Crystal & Symmetry & Functional & Result \\
\hline
Co$_3$Ge$_7$Mn$_9$SnTi$_8$ & P6/mmm & ML-r2SCAN, quasi-harmonic to first order & average linear CTE at room temperature (r2SCAN) 11.9 ×10⁻⁶ K⁻¹ \\
ZrCr6Ge6 & P6/mmm & ML-r2SCAN & mean linear CTE at room temperature 11.8 ×10⁻⁶ K⁻¹ \\
AgIrMg$_5$ & P4/mmm & ML-r2SCAN, quasi-harmonic to first order & average linear CTE at room temperature (r2SCAN) 15.3 ×10⁻⁶ K⁻¹ \\
Ge$_2$Sn$_3$ & I4$_1$/amd & ML-r2SCAN, quasi-harmonic to first order & average linear CTE at room temperature (r2SCAN) 7.8 ×10⁻⁶ K⁻¹ \\
BeMg$_2$P$_6$ & R3m & ML-r2SCAN+rVV10, quasi-harmonic to first order & average linear CTE at room temperature (r2SCAN) 7.1 ×10⁻⁶ K⁻¹ \\
IrLu$_2$O$_6$ & P4$_2$/mnm & ML-r2SCAN+U & mean linear CTE at room temperature 3.6 ×10⁻⁶ K⁻¹ \\
Cu6AuSb & P-6m2 & ML-r2SCAN, quasi-harmonic to first order & average linear CTE at room temperature (r2SCAN) 19.8 ×10⁻⁶ K⁻¹ \\
Co$_2$CuO$_4$ & P2/m & ML-r2SCAN, quasi-harmonic to first order & average linear CTE at room temperature (r2SCAN) 8.0 ×10⁻⁶ K⁻¹ \\
ScB2 & P6/mmm & ML-r2SCAN, quasi-harmonic to first order & average linear CTE at room temperature (r2SCAN) 6.1 ×10⁻⁶ K⁻¹ \\
CeCuFe$_2$Tl$_2$ & Pmmm & ML-r2SCAN & mean linear CTE at room temperature 17.2 ×10⁻⁶ K⁻¹ \\
HfOTi & I4$_1$md & ML-r2SCAN, quasi-harmonic to first order & average linear CTE at room temperature (r2SCAN) 6.4 ×10⁻⁶ K⁻¹ \\
Gd$_2$O$_4$Sr & Pnma & ML-r2SCAN, quasi-harmonic to first order & average linear CTE at room temperature (r2SCAN) 11.3 ×10⁻⁶ K⁻¹ \\
Ba$_2$FeGe$_2$LiMgSn & P1 & ML-r2SCAN, quasi-harmonic to first order & average linear CTE at room temperature (r2SCAN) 17.2 ×10⁻⁶ K⁻¹ \\
Co$_{10}$Pb$_2$Ti$_3$Zr & I4/mcm & ML-r2SCAN & mean linear CTE at room temperature 11.7 ×10⁻⁶ K⁻¹ \\
Al$_{16}$Ge$_5$Na$_3$Pa & R$\bar{3}$m & ML-r2SCAN & mean linear CTE at room temperature 17.0 ×10⁻⁶ K⁻¹ \\
NOYZn & Pmc2$_1$ & ML-r2SCAN & mean linear CTE at room temperature 6.3 ×10⁻⁶ K⁻¹ \\
CsH$_3$Se$_4$Zn$_2$ & P4$_2$/mcm & ML-r2SCAN+rVV10, quasi-harmonic to first order & average linear CTE at room temperature (r2SCAN) 24.1 ×10⁻⁶ K⁻¹ \\
GaNaP & C2/m & ML-r2SCAN+rVV10 & mean linear CTE at room temperature 17.9 ×10⁻⁶ K⁻¹ \\
Cu$_2$LaTa$_2$ & I4/mmm & ML-r2SCAN, quasi-harmonic to first order & average linear CTE at room temperature (r2SCAN) 8.8 ×10⁻⁶ K⁻¹ \\
Bi$_4$SeV$_3$ & Pm & ML-r2SCAN+rVV10, quasi-harmonic to first order & average linear CTE at room temperature (r2SCAN) 15.2 ×10⁻⁶ K⁻¹ \\
B$_3$Co$_2$ & P6$_3$/mmc & ML-r2SCAN & mean linear CTE at room temperature 7.2 ×10⁻⁶ K⁻¹ \\
K$_3$NdP$_2$S$_8$ & P2$_1$/c & ML-r2SCAN+rVV10, quasi-harmonic to first order & average linear CTE at room temperature (r2SCAN) 24.9 ×10⁻⁶ K⁻¹ \\
Al$_{10}$Cs$_2$K$_2$O$_{17}$ & C2/c & ML-r2SCAN+rVV10, quasi-harmonic to first order & average linear CTE at room temperature (r2SCAN) 5.7 ×10⁻⁶ K⁻¹ \\
O$_2$Se$_2$Ta$_3$V & P$\bar{3}$m1 & ML-r2SCAN & mean linear CTE at room temperature 8.3 ×10⁻⁶ K⁻¹ \\